Cs2Mo4O13 [R3] | ML-HSE06 | electronic permittivity 3.37
LiAsF<sub>6</sub>·Cl<sub>2</sub>O [Imma, #74] | ML-r2SCAN | electronic permittivity 2.12
Ca2Ga12Se5S15 [P21] | ML-r2SCAN | electronic permittivity by r2SCAN 5.28
PbBe<sub>4</sub>TiO<sub>7</sub> [P6<sub>3</sub>mc, #186] | ML-HSE06 | electronic permittivity 4.37
Mg<sub>16</sub>CuPtS<sub>19</sub> [P2<sub>1</sub>/m, #11] | ML-r2SCAN | electronic permittivity 6.56
CoTeO<sub>4</sub>·5H<sub>2</sub>O [P-1, #2] | ML-HSE06 | electronic permittivity 2.66
rubidium metaarsenite [R-3c, #167] | ML-HSE06 | electronic permittivity 2.74
CaGa<sub>4</sub>O<sub>7</sub> [C2/c, #15] | ML-r2SCAN | electronic permittivity 3.15
RuPS4 [Cmcm] | ML-HSE06 | electronic permittivity 8.02
RbScF4 [C2/m] | ML-HSE06 | electronic permittivity 2.02
Mg<sub>2</sub>Ge<sub>2</sub>As<sub>3</sub>P [C2, #5] | ML-r2SCAN | electronic permittivity 9.5
C6H8BrN3O2 [P21/c] | ML-r2SCAN and r2SCAN+rVV10 | electronic permittivity 2.95
MgZnSi2Ag4O8 [P63/mmc] | ML-HSE06 | electronic permittivity 3.99
GaAl<sub>2</sub>Sb<sub>3</sub> [Cc, #9] | ML-r2SCAN | electronic permittivity 11.4
Li2Sr2Ge5O13 [P-1] | ML-HSE06 | electronic permittivity 2.77
LuAlC<sub>4</sub>O<sub>9</sub> [P6/mcc, #192] | ML-HSE06, on the structure from r2SCAN | electronic permittivity in HSE06 2.51
KCaAsO<sub>4</sub> [Cmcm, #63] | ML-r2SCAN | electronic permittivity by r2SCAN 2.81
LiCsHYO<sub>3</sub> [C2, #5] | ML-r2SCAN and r2SCAN+rVV10 | electronic permittivity 3.21
Mg<sub>9</sub>Si<sub>3</sub>Cl<sub>2</sub>O<sub>12</sub>F<sub>4</sub> [Cm, #8] | ML-HSE06 | electronic permittivity 2.49
AlW<sub>3</sub>Te<sub>6</sub> [Imm2, #44] | ML-HSE06 | electronic permittivity 12.9
lead metastannate [Pm-3m, #221] | ML-r2SCANh | electronic permittivity 5.47
LiScInAgTe<sub>4</sub> [P-1, #2] | ML-r2SCAN | electronic permittivity 8.9
Ca<sub>4</sub>TaNbN<sub>6</sub> [Cmc2<sub>1</sub>, #36] | ML-r2SCAN | electronic permittivity 5.40
GaGeSe [R-3m] | ML-r2SCAN and r2SCAN+rVV10 | electronic permittivity 8.9
Sr3ZnS4 [Pmn21] | ML-HSE06 | electronic permittivity 4.19
BaLaO<sub>2</sub>I [Pnma, #62] | ML-HSE06+D3 | electronic permittivity 3.84
beryllium fluoride [I4<sub>1</sub>/amd, #141] | ML-r2SCAN | electronic permittivity 1.86
MgSi2Sb2O8 [Cc] | ML-HSE06, on the structure from r2SCAN+U | electronic permittivity in HSE06 3.19
AgBiS2 [R3m] | ML-HSE06 | electronic permittivity 10.6
ZnSnSe3 [Pnma] | ML-HSE06 | electronic permittivity 8.1
AlTl<sub>3</sub>Zn<sub>6</sub>S<sub>12</sub> [P4mm, #99] | ML-HSE06 | electronic permittivity 5.80
thallium niobate [R-3, #148] | ML-r2SCAN | electronic permittivity by r2SCAN 4.81